Crystal; Symmetry; Functional; Result
monoclinic Ta4CoC4; C2/m, No. 12; ML-PBEsol; estimated band gap Eg 0.0 eV
Ca5MgAlZn; Cmmm; ML-r²SCAN; shear elastic modulus 18 GPa